Predictions of a model fitted to DFT for known or invented materials (not simulated directly)

NaF(100) (Fm-3m)/ZnSe(100) (F-43m) junction
functional: ML-r²SCAN+rVV10 with HSE06 band edges
valence band offset (film relative to the substrate): -4.5 eV

CaBr2(010) (Pnnm)/Zn2SnO4(101) (Imma) [spinel (111)] junction
functional: ML-r²SCAN+rVV10 with HSE06 band edges
valence band offset (film relative to the substrate): 0.1 eV

CaIn2P2(0001) (P63/mmc)/4H SiC(10-10) junction, lattice match 3
functional: ML-r²SCAN+rVV10 with HSE06 band edges
valence band offset (film relative to the substrate): 1.4 eV

SrSnO3(010) (Pnma)/CdP2(100) (Pna21) junction
functional: ML-r²SCAN+rVV10 with HSE06 band edges
valence band offset (film relative to the substrate): -2.1 eV

BaS(100) (Fm-3m)/CdS(10-10) (P63mc) junction
functional: ML-r²SCAN+rVV10 with HSE06 band edges
valence band offset (film relative to the substrate): -0.1 eV

I41/amd YPO4(100) on R-3m Cs2O(0001)
functional: ML-r²SCAN+rVV10 with HSE06 band edges
valence band offset (film relative to the substrate): -6.0 eV

AlP(110) (F-43m)/Te2O5(100) (P21) junction, lattice match 3
functional: ML-r²SCAN+rVV10 with HSE06 band edges
valence band offset (film relative to the substrate): 1.6 eV

BaAu2O4(112) (I41/a)/InSb(110) (F-43m) junction
functional: ML-r²SCAN+rVV10 with HSE06 band edges
valence band offset (film relative to the substrate): -1.7 eV

RuAl2(001) (Fddd)/NaBr(110) (Fm-3m) junction
functional: ML-r²SCAN+rVV10 with HSE06 band edges
valence band offset (film relative to the substrate): 3.9 eV

ZrO2(101) (P42/nmc)/CdS(110) (F-43m) junction
functional: ML-r²SCAN+rVV10 with HSE06 band edges
valence band offset (film relative to the substrate): -1.7 eV

CaO(100) (Fm-3m)/Al(111) (Fd-3m) junction, lattice match 3
functional: ML-r²SCAN+rVV10 with HSE06 band edges
valence band offset (film relative to the substrate): -3.1 eV

Cu2GeS3(010) (Cc)/Ca3BiN(110) (Pm-3m) junction, lattice match 2
functional: ML-r²SCAN+rVV10 with HSE06 band edges
valence band offset (film relative to the substrate): -1.1 eV

GaAs(110) (F-43m)/Na2HgO2(001) (I4/mmm) junction
functional: ML-r²SCAN+rVV10 with HSE06 band edges
valence band offset (film relative to the substrate): -0.2 eV

Pa-3 MgSe2(100) on Pnma Sb2S3(100)
functional: ML-r²SCAN+rVV10 with HSE06 band edges
valence band offset (film relative to the substrate): 0.2 eV

ZnCN2(110) (I-42d)/InGaO3(0001) (P63/mmc) junction
functional: ML-r²SCAN+rVV10 with HSE06 band edges
valence band offset (film relative to the substrate): 1.2 eV

R-3m B(01-12) on P63/mmc K3P(0001)
functional: ML-r²SCAN+rVV10 with HSE06 band edges
valence band offset (film relative to the substrate): 0.2 eV

WSe2(0001) (P63/mmc)/CuGaS2(110) (I-42d) junction
functional: ML-r²SCAN+rVV10 with HSE06 band edges
valence band offset (film relative to the substrate): 0.8 eV

P-3m1 SrMg2As2(10-11) on Fm-3m GeTe(110), fit 2
functional: ML-r²SCAN+rVV10 with HSE06 band edges
valence band offset (film relative to the substrate): -0.4 eV

Fm-3m NaCl(110) on Fddd InOF(101)
functional: ML-r²SCAN+rVV10 with HSE06 band edges
valence band offset (film relative to the substrate): 0.1 eV

ZnS(10-10) (P63mc) [4H polytype]/CuPN2(100) (I-42d) junction, lattice match 2
functional: ML-r²SCAN+rVV10 with HSE06 band edges
valence band offset (film relative to the substrate): -0.5 eV

PbTiO3(100) (P4mm)/B6O(10-11) (R-3m) junction
functional: ML-r²SCAN+rVV10 with HSE06 band edges
valence band offset (film relative to the substrate): -1.1 eV

Na2HgO2(001) (I4/mmm)/La4O4Se3(100) (Amm2) junction
functional: ML-r²SCAN+rVV10 with HSE06 band edges
valence band offset (film relative to the substrate): -0.7 eV

GaSb(110) (F-43m)/CuNbO3(110) (C2/m) junction
functional: ML-r²SCAN+rVV10 with HSE06 band edges
valence band offset (film relative to the substrate): 1.7 eV

R-3c Al2O3(01-12) on Immm CsS(011)
functional: ML-r²SCAN+rVV10 with HSE06 band edges
valence band offset (film relative to the substrate): -3.6 eV